Output of a DFT surrogate for materials that may not exist (not calculations)

LaY3Mo4O14 in P-42_1c
functional: ML-r2SCAN+U
predicted bandgap energy: 1.13 eV

Sr24Hf3RuO32 in Pm-3m
functional: ML-r2SCAN
predicted bandgap energy: 0.72 eV

Ca in P6_3/mmc, isolated La solute atom
functional: ML-r2SCAN
enthalpy of solution from the pure element: 0.50 eV

cubic BaO(100)/tetragonal CuGaS2(101) interface
functional: ML-r2SCAN+rVV10 with HSE06 band edges
VBO (BaO relative to CuGaS2): 0.30 eV

amorphous Ga2Hf2O7/1L MoS2 gate stack
functional: ML-r2SCAN with hybrid band edges
remark: a learned potential made the glass; this method failed a lab check
electron tunneling barrier: 1.48 eV

amorphous SiB1.381 (2.061 g/cc)
functional: ML-r2SCAN+rVV10
remark: a learned potential made the glass
Young's modulus: 134 GPa

TiSiSe4 in P-1, neutral Ti vacancy (V_Ti), Ti-rich conditions
functional: ML-r2SCAN+rVV10
E_f: 5.82 eV

α-B6O(01-12)/hexagonal K3As(0001) interface
functional: ML-r2SCAN+rVV10 with HSE06 band edges
VBO (B6O relative to K3As): -0.88 eV